Machine-learning estimates, not calculations

formula	space group	system	method	remark	result
zinc-blende GaAs	F-43m	K on Ga's site next to interstitial As	surrogate hybrid DFT (HSE06)	-	association energy (neutral pair from neutral constituents, positive if bound) 1.62 eV
zincblende aluminum arsenide	-	Be_Al–P_As center	ML-estimated hybrid DFT (HSE06)	-	association energy ((Be_Al-P_As)⁻ formed from Be_Al⁻ + P_As⁰, positive if bound) 0.05 eV
beta-gallium(III) oxide	C2/m	B_Ga–C_O center	ML-predicted hybrid DFT (HSE06)	-	association energy (neutral pair from neutral constituents, positive if bound) 0.41 eV
zinc-blende SiGe	F-43m	Ag on Ge's site next to interstitial H, an ordered alloy	ML-estimated hybrid DFT (HSE06)	shallow levels aren't counted	(2−/−) double acceptor level above the valence band 0.92 eV
garnet YAG	-	Be diffusing interstitially, q = +2	ML-DFT (r2SCAN)	-	migration barrier 0.86 eV
HfO2	Pca21	Cu on Hf's site next to Ti on Hf's site	surrogate hybrid DFT (HSE06)	-	association energy ((Cu_Hf-Ti_Hf)²⁺ formed from Cu_Hf⁺ + Ti_Hf⁺, positive if bound) 0.34 eV
rutile titanium dioxide	P42/mnm	Sb_Ti–N_i center	estimated hybrid DFT (HSE06)	shallow levels aren't counted	(0/+) donor level above the valence band 1.96 eV
α-quartz silica	P3221	Br_O–K_i center	ML-predicted hybrid DFT (HSE06)	shallow levels aren't counted	(0/2+) transition level above the valence band 4.28 eV
bixbyite indium(III) oxide	-	Hf_In–W_In center	ML-predicted hybrid DFT (HSE06)	shallow levels aren't counted	(3+/4+) transition level above the valence band 2.22 eV
sapphire (aluminum oxide)	-	Fe_Al–Na_i center	ML-predicted hybrid DFT (HSE06)	-	association energy (neutral pair from neutral constituents, positive if bound) 4.57 eV
HfZrO4	Pc	La on Hf's site next to Ti on Zr's site, an ordered alloy	estimated hybrid DFT (HSE06)	-	association energy ((La_Hf-Ti_Zr)²⁻ formed from La_Hf⁻ + Ti_Zr⁻, positive if bound) -0.01 eV
wurtzite aluminum nitride	-	Y_Al–Na_i center	ML-estimated hybrid DFT (HSE06)	-	association energy ((Y_Al-Na_i)⁻ formed from Y_Al⁰ + Na_i⁻, positive if bound) 0.74 eV
alpha-quartz GeO2	P3121	Ti on Ge's site next to a vacancy of O	estimated hybrid DFT (HSE06)	-	association energy ((Ti_Ge-V_O)⁰ formed from Ti_Ge⁰ + V_O⁰, positive if bound) -0.41 eV
Si	Fd-3m	C migration by the vacancy mechanism, diamond-cubic, on Si's site, paired with a vacancy of Si, charge +1	ML-estimated DFT (r2SCAN)	-	migration barrier 2.73 eV
cubic boron arsenide	-	W_B–V_B center	ML-estimated hybrid DFT (HSE06)	-	association energy ((W_B-V_B)⁺ formed from W_B⁺ + V_B⁰, positive if bound) 2.08 eV
rocksalt titanium carbide	-	vacancy-assisted diffusion of substitutional Sc on Ti sites	estimated DFT (r2SCAN)	-	migration barrier 5.04 eV